Neither calculated nor measured, every value below is a machine-learned model's estimate of what the named method would find. Some random noise has been added.

Q: What is the ML-estimated DFT-HSE06 E<sub>bind</sub> (neutral pair from neutral constituents, isolated defects minus complex) for an interstitial S atom paired with an interstitial Pt atom in sinoite (Si<sub>2</sub>N<sub>2</sub>O)? A: 4.1 eV.
We consider the (S_{N}–Al_{i}) defect complex in c-boron nitride, for which the ML-estimated DFT-HSE06 binding energy (positive if they attract) (between neutral defects) is 0.7 eV.
Our ML-estimated DFT-HSE06 estimate of the binding energy E_b for neutral defects (positive = bound) for a nearest-neighbor C_i–Mn_i pair in θ-Al2O3 (C2/m) is 4.51 eV.
Turning to the Pt$_\text{i}$–Zn$_\text{Ga}$ complex in beta-Ga$_{2}$O$_{3}$, the ML-estimated DFT-HSE06 E$_{bind}$ for neutral pair from neutral constituents (energy cost of separating the pair) amounts to 3.3 eV.
Result for the Cl_{Se}–Ga_{Zn} pair in cubic ZnSe, ML-estimated DFT-HSE06 level, binding energy of the complex for neutral defects (positive if bound): 0.4 eV.
The entry for Sc on Si's site next to interstitial Au in Si2N2O (Cmc21) records the ML-estimated DFT-HSE06 binding energy for neutral pair from neutral constituents (energy cost of separating the pair) as 2.23 eV.
In the ML-estimated DFT-HSE06 description of the Pd(i)–C(i) complex in cubic boron monoarsenide (F-43m, no. 216), the association energy (neutral defects, positive = bound) is 2.31 eV.
Q: What is the ML-estimated DFT-HSE06 E_bind (energy cost of separating the pair) for neutral pair from neutral constituents for a pair made of an iron dopant on a zinc site and a chlorine interstitial in zinc-blende ZnTe? A: 2.6 eV.
